Approximate values from a learned model for materials that may not exist (not first-principles results)

ML-r2SCAN gives Hf4Rh3PbO7 (Pmm2) a formation energy of -2.60 eV/atom.
ML-r2SCAN predicts that Ti12ON2 (P312) has a formation energy of -0.98 eV/atom.
ML-r2SCAN+U+rVV10 gives BeGaBO4 (R3) a formation energy of -2.58 eV/atom.
ML-r2SCAN predicts that Ca9Sn3O2 (P-3m1) has a formation energy of -1.45 eV/atom.
ML-r2SCAN gives Sr4NiO6 (Cccm) a formation energy of -2.48 eV/atom.
ML-r2SCAN predicts that AuRhCuSi2 (P2_1) has a formation energy of -0.30 eV/atom.
ML-r2SCAN predicts that MoSb2O8 (P2/c) has a formation energy of -1.62 eV/atom.
ML-r2SCAN predicts that Hf6Zr2Cr2FeSb5 (I422) has a formation energy of -0.51 eV/atom.
ML-r2SCAN+U gives nickel bromate (Ni(BrO3)2) (Pa-3) a formation energy of -0.20 eV/atom.
ML-r2SCAN predicts that ScIr2Br6 (C2/m) has a formation energy of -0.85 eV/atom.
ML-r2SCAN+rVV10 gives La3SbTe2 (Immm) a formation energy of -1.78 eV/atom.
ML-r2SCAN gives Ca2PdTe3 (Cm) a formation energy of -1.22 eV/atom.
ML-r2SCAN predicts that AlZnCu5Pd8 (Pca2_1) has a formation energy of -0.33 eV/atom.
ML-r2SCAN gives Th5Si4F (C2/m) a formation energy of -1.09 eV/atom.
ML-r2SCAN+rVV10 predicts that AgGaP2Se6 (P-31c) has a formation energy of -0.28 eV/atom.
ML-r2SCAN gives Li2Ti2VN5 (P-1) a formation energy of -1.33 eV/atom.
ML-r2SCAN predicts that PrTh5Ge2 (Immm) has a formation energy of -0.42 eV/atom.
ML-HSE06 predicts that MgBeSi2Sb4 (I-4) has a formation energy of -0.02 eV/atom.
ML-r2SCAN+U predicts that Li4Fe2Si3O10 (C2/c) has a formation energy of -2.57 eV/atom.
ML-r2SCAN+U gives YMnAlO5 (P21/c) a formation energy of -3.03 eV/atom.
ML-SCAN predicts that LuIr3Ge (Pm-3m) has a formation energy of -0.57 eV/atom.
ML-r2SCAN gives Sc2Co5B4 (Fmmm) a formation energy of -0.45 eV/atom.
ML-r2SCANh gives Ca4LiAsO3 (P6_3/mmc) a formation energy of -2.48 eV/atom.
ML-r2SCAN gives Ni2GeAl3 (P4/mmm) a formation energy of -0.40 eV/atom.